Crystal & Space group & Functional & Single-crystal elastic constant C33 [GPa] \\
\hline
Ca2CuIn & P4/mmm & ML-r2SCAN & 56 \\
Ca$_{2}$Zn$_{4}$In$_{6}$Sb$_{3}$O$_{21}$ & P2$_{1}$/m & ML-r2SCAN & 229 \\
TmZr$_{4}$O$_{9}$ & P1 & ML-r2SCAN & 293 \\
Y$_{4}$Sc$_{4}$Si & C2/m & ML-r2SCAN & 92 \\